Surrogate-model predictions

Calculations on the Ga_Si-V_Si pair with charge +1 in silicon with ML-predicted r2SCAN yield a rate-limiting migration barrier of 1.4 eV.
Calculations on a chromium atom at an interstitial site beside substitutional nitrogen on the oxygen sublattice in monoclinic HfO2 (P21/c) with ML-HSE06 (remark: shallow levels aren't counted) yield a (0/-1) level measured from the valence band maximum of 4.1 eV.
Calculations on a Re atom occupying a Hf site beside P replacing a Si atom in hafnon, HfSiO4 with ML-HSE06 yield a pair binding energy (P_Si(+1) + Re_Hf(+3) → P_Si–Re_Hf(+4)) of -1.15 eV.
With ML-estimated HSE06, we obtain for Cr_i, q = +3 in BN (hexagonal) a migration barrier of 0.9 eV.
Calculations on interstitial Mo [0] in In0.5Ga0.5As, with In and Ga in alternate (001) planes (the real alloy is mostly random) with ML-estimated r2SCAN yield an energy barrier for diffusion (excluding formation) of 0.71 eV.
Calculations on Mn on Al's site next to interstitial Li in wurtzite AlN with ML-predicted HSE06 yield a Fermi-level-dependent binding energy at the conduction band's bottom of 0.82 eV.
With ML-estimated HSE06, we obtain for Nb on Zn's site next to Y on Zn's site in wurtzite ZnO an equilibrium binding energy at the valence band's top of -1.23 eV.
With ML-estimated HSE06, we obtain for the Be_C-O_Si complex in 3C-SiC a stabilization energy of the pair in Be_C(-1) + O_Si(0) → Be_C–O_Si(-1) of 3.45 eV.
With ML-predicted HSE06, we obtain for Hf occupying one Zr site and an extra N atom between lattice sites on neighbouring sites in baddeleyite (ZrO2) (remark: shallow levels aren't counted) a E(+2/+1) − E_VBM of 2.04 eV.
Calculations on a V_Ge vacancy beside substitutional Sc on the Ge sublattice in rutile GeO2 with ML-predicted HSE06 (remark: shallow levels aren't counted) yield a thermodynamic -4/-5 level above the valence band of 2.83 eV.
Calculations on a complex of Al occupying one Ga site and a single Si atom replacing Zn at nearest-neighbour separation in InGaZnO4 (P2/m) (an ordered alloy) with ML-estimated HSE06 yield a binding energy when E_F lies at the conduction band's bottom of 0.01 eV.
Calculations on the -2 state of Ru_C + V_C complex in diamond with ML-estimated HSE06 yield an activation energy for migration of 7.71 eV.
Calculations on the Lu_Ga-Cu_i pair in zinc-blende GaAs with surrogate HSE06 yield a binding energy (positive if they attract) (Fermi level at the conduction band's bottom) of 0.24 eV.
Calculations on Se(O) diffusing via V(O) [+2] in In2O3 (Ia-3) (bixbyite) with estimated r2SCAN yield a rate-limiting migration barrier of 2.33 eV.
Calculations on the Ge_Ti-Ti_i pair in anatase (TiO2) with ML-predicted HSE06 yield a binding energy of the +3 complex of 0.17 eV.
With estimated r2SCAN, we obtain for the +1 state of mobile interstitial Br in SnO2 (rutile) a migration energy of 0.52 eV.
Calculations on Ti on Cu's site next to interstitial H in cuprite Cu2O with ML-estimated HSE06 (remark: shallow levels aren't counted) yield a transition level above valence band (+2/+1) of 0.08 eV.
With ML-predicted HSE06, we obtain for the nearest-neighbour pair of Sn on the In sublattice and one Al atom in place of a host In atom in zinc-blende InP a binding energy (positive if they attract) (between neutral defects) of -0.02 eV.
Calculations on interstitial Cl beside W on the Al site in alpha-Al2O3 with surrogate HSE06 (remark: shallow levels aren't counted) yield a CBM-referenced depth of ε(+3/+2) of 6.07 eV.
With surrogate HSE06, we obtain for Cl on N's site next to Ga on N's site in wurtzite GaN a complex binding energy, Cl_N(+2) + Ga_N(+4) → Cl_N–Ga_N(+6) of -2.39 eV.
Calculations on S at a site normally held by Ge and one Te atom in place of a host Ge atom on neighbouring sites in germanium with estimated HSE06 (remark: shallow levels aren't counted) yield a transition level above valence band (+2/0) of 0.65 eV.
With ML-predicted HSE06, we obtain for the nearest-neighbour configuration of K on the Zr sublattice and Li at an interstitial site in zircon, ZrSiO4 a binding energy (attraction positive) for K_Zr(0) + Li_i(+1) → K_Zr–Li_i(+1) of 0.58 eV.
With surrogate HSE06, we obtain for the F-on-O substitution as a nearest neighbour of one Hf atom in place of a host O atom in HfZrO4 (Pc) (an ordered alloy) a reaction energy gain for F_O(+1) + Hf_O(-1) → F_O–Hf_O(0) of 0.57 eV.
Calculations on a complex of an As_Se substitution and a Ti atom occupying a W site in bulk 2H-WSe2 with ML-estimated HSE06 (remark: shallow levels aren't counted) yield a ε(0/-1) above the valence band maximum of 0.21 eV.